Estimated by a model fitted to DFT

According to surrogate r2SCAN+rVV10, a PtSi(101)/IrGe(011) junction has a work of separation of 2.5 J/m2.
According to surrogate r2SCAN+rVV10, an Ag(110)/HfS2(0001) junction (remark: this method failed a lab check: work of separation) has a work of separation of 0.8 J/m2.
At the surrogate r2SCAN+rVV10 level, a monoclinic HfZrO4(10-2) [ferroelectric hafnia (210)]/GaPO4(10-10) junction shows a work of separation of 1.4 J/m2.
According to surrogate r2SCAN+rVV10, Y(0001) on Ca-ended orthorhombic perovskite-type CaZrO3(010) (remark: this method failed a lab check: a work of adhesion's change between two substrates) has a work of separation of 1.6 J/m2.